These notes report only estimates from a machine-learned model of what the named methods would give, not calculations or measurements. Some random noise has been added.

For a system consisting of the W(110)/Ti2N(111) (anti-rutile structure) boundary decorated with 5.2e14 O atoms per square centimetre (remark: this method has passed no lab check, and failed one on pairs that react), the ML-r2SCAN+rVV10 work of separation after relaxation is 1.9 J/m².
In this work, the work of separation (relaxed, with the impurity staying on whichever surface gives the lower energy) for Pd(001) on tugarinovite-type MoO2(-101) with O at 4.3 atoms per nm² where the two meet (remark: not checked against measurements) at the ML-r2SCAN level is about 1.0 J/m².
The ML-r2SCAN+rVV10 prediction for the interfacial work of separation (both surfaces relaxed, impurity retained by the one that binds it more strongly) of the Ni(001)-on-β-gallia-type Ga2O3(010) interface carrying H at a dose of 5.8e14 cm^-2 (remark: this method failed a lab check: a work of adhesion's change between two substrates) is 2.0 J/m2.
Within the ML-r2SCAN approximation, the relaxed work of adhesion for RuAl(110) bonded to WC-ended ζ-Fe2N-type W2C(110) with Si at a dose of 7.5e14 cm^-2 in between (remark: not checked against measurements) takes the value about 3.2 J/m².
For the relaxed separation work of the Pb(001)-on-MnP-type NiSi(111) interface carrying 1.1e15 atoms/cm² of O (remark: this method has passed no lab check, and failed one on pairs that react), ML-r2SCAN+rVV10 yields about 0.8 J/m².
Q: What is the ML-r2SCAN film-substrate work of separation (including relaxation, with the impurity remaining on the surface where it is more stable) for rhombohedral perovskite-type LaAlO3(11-20) coated with TiN(001), with 0.39 ML of O at the boundary (remark: not checked against measurements)? A: 1.4 J/m².
[ML-r2SCAN+rVV10] The relaxed work of separation for the Sb(0001)/B-ended ZrB2(0001) (aluminium diboride structure) interface after the addition of a sheet density of 1.3e15 Cr atoms per cm² (remark: this method has passed no lab check, and failed one on pairs that react) is about 2.94 J/m2.
Here the relaxed work of separation (impurity left on the energetically preferred surface) for the Rh(001)/ZnGa2O4(001) (spinel structure) boundary decorated with C impurities at 4.3e14 cm⁻² (remark: this method failed a lab check: a work of adhesion's change between two substrates) is given by ML-r2SCAN+rVV10 as 1.2 J/m².
ML-r2SCAN+rVV10 puts the relaxed work of separation (impurity left on the energetically preferred surface) for the Au(111)/Ti-ended tetragonal perovskite-type PbTiO3(100) interface with a sheet density of 1.5e14 S atoms per cm² (remark: this method failed a lab check: a work of adhesion's change between two substrates) at about 0.5 J/m2.
